A fitted model's guesses (not simulated directly).

NiRh3In4 in I4/mmm / ML-r²SCAN / free-carrier plasma frequency 4.83 eV